Estimated by a model fitted to DFT

- hexagonal C (0001) on top of Sr (0001): surrogate r2SCAN+rVV10 work of separation 1.06 J/m²
- Pd (100) on top of Nd2O3 (01-11): surrogate r2SCAN+rVV10 (remark: this method failed a lab check: work of separation) work of separation 1.61 J/m²
- P63/mmc Re(10-10) on Fd-3m HfW2(110): surrogate r2SCAN+rVV10 work of separation 5.54 J/m²
- NiB (010) on top of Ti6Ge5 (110): surrogate r2SCAN+rVV10 work of separation 3.04 J/m²
- V3B2 (201) on top of AlGaAs2 (112) [zincblende (110)]: surrogate r2SCAN+rVV10 (remark: this method failed a lab check: work of separation) work of separation 2.39 J/m²
- IrO2 (110) on top of MgAg (110): surrogate r2SCAN+rVV10 work of separation 3.29 J/m²
- Cu (111) on top of SrF2 (111) (fluorite structure): surrogate r2SCAN+rVV10 (remark: this method failed a lab check: a work of adhesion's change between two substrates) work of separation 0.45 J/m²
- CoSi (110) on top of Bi3Se4 (0001): surrogate r2SCAN+rVV10 work of separation 1.06 J/m²
- Cu (001) on top of VN (001) (rock salt structure): surrogate r2SCAN+rVV10 (remark: this method has passed no lab check, and failed one on pairs that react) work of separation 1.87 J/m²
- TiTc (111) on top of ScGe2 (010): surrogate r2SCAN+rVV10 work of separation 4.28 J/m²
- MgB2 (10-11) on top of Ta5B6 (010): surrogate r2SCAN+rVV10 work of separation 4.17 J/m²
- Ag2BaGeS4 (110) on top of SnSe (100) [Pnma]: surrogate r2SCAN+rVV10 work of separation 0.67 J/m²
- Zn (0001) on top of NaF (110) (rock salt structure): surrogate r2SCAN+rVV10 (remark: this method failed a lab check: a work of adhesion's change between two substrates) work of separation 0.53 J/m²
- TiB (001) on top of CuGaO2 (01-12): surrogate r2SCAN+rVV10 (remark: this method failed a lab check: work of separation) work of separation 3.13 J/m²
- La(001) on WO3(010) (monoclinic tungsten trioxide structure): surrogate r2SCAN+rVV10 (remark: this method failed a lab check: a work of adhesion's change between two substrates) work of separation 3.28 J/m²
- Gd2BiO2 (001) on top of Sr2ZnN2 (110): surrogate r2SCAN+rVV10 (remark: this method failed a lab check: work of separation) work of separation 1.81 J/m²
- TbAs (100) on top of ZrOS (110): surrogate r2SCAN+rVV10 (remark: this method failed a lab check: work of separation) work of separation 0.96 J/m²
- Os (0001) on top of PbF2 (111): surrogate r2SCAN+rVV10 (remark: this method failed a lab check: work of separation) work of separation 0.93 J/m²
- PbS (100) on top of CaS (100): surrogate r2SCAN+rVV10 work of separation 0.95 J/m²
- Pd (001) on top of MoB2 (01−12) (rhombohedral MoB2 structure): surrogate r2SCAN+rVV10 (remark: this method has passed no lab check, and failed one on pairs that react) work of separation 4.21 J/m²
- Cmcm SrSn(001) on R-3 CaSnF6(01-12): surrogate r2SCAN+rVV10 (remark: this method failed a lab check: work of separation) work of separation 0.78 J/m²
- P4/mbm Nb3B2(110) on Pnma BiF3(010): surrogate r2SCAN+rVV10 (remark: this method failed a lab check: work of separation) work of separation 2.03 J/m²
- YSi (001) on top of ErSb (100): surrogate r2SCAN+rVV10 work of separation 1.22 J/m²
- ferroelectric orthorhombic ZrO2 (110) on top of Sr2GeSe4 (010): surrogate r2SCAN+rVV10 work of separation 0.92 J/m²
- Cu2SnTe3 (101) on top of RuB2 (001): surrogate r2SCAN+rVV10 work of separation 2.39 J/m²
- Ag3Sn (001) on top of SnSe (111) [Cmcm]: surrogate r2SCAN+rVV10 (remark: this method failed a lab check: work of separation) work of separation 0.69 J/m²
- Ti (0001) on top of TiSi (001) (FeB structure): surrogate r2SCAN+rVV10 (remark: this method has passed no lab check, and failed one on pairs that react) work of separation 4.24 J/m²
- AlGa3N4 (010) [wurtzite (11-20)] on top of MgSiN2 (010): surrogate r2SCAN+rVV10 work of separation 4.61 J/m²
- BaAg5 (11-21) on top of CrB (021): surrogate r2SCAN+rVV10 work of separation 2.36 J/m²
- LaNi2 (100) on top of MgCO3 (10-14): surrogate r2SCAN+rVV10 (remark: this method failed a lab check: work of separation) work of separation 0.76 J/m²
- HfN (100) on top of InGaN2 (010) [wurtzite (10-10)]: surrogate r2SCAN+rVV10 (remark: this method failed a lab check: work of separation) work of separation 2.55 J/m²
- Na(110) on ZrC(110) (rock salt structure): surrogate r2SCAN+rVV10 (remark: this method has passed no lab check, and failed one on pairs that react) work of separation 1.42 J/m²